Calculated results with some random noise added

| formula | space group | case | functional | result |
|---|---|---|---|---|
| monoclinic HfO2 | P21/c | Mg on Hf's site next to a vacancy of O | approximate HSE06 | (-1/0) acceptor level above the valence band 3.96 eV |
| c-indium sesquioxide | - | (F_O + Mg_In) complex | approximate HSE06 | pair binding energy for neutral defects (energy released on pairing) 2.5 eV |